Machine-learning estimates for materials that may not exist.

[ML-r²SCAN+rVV10 with HSE06 band edges] PbFCl-type LaSF(001)/hexagonal AlN(11-20) stack: VBM of LaSF relative to AlN = 0.23 eV
[ML-r²SCAN+rVV10 with HSE06 band edges] rock-salt NiO(100)/cubic C(111) stack: VBM of NiO relative to C = -0.60 eV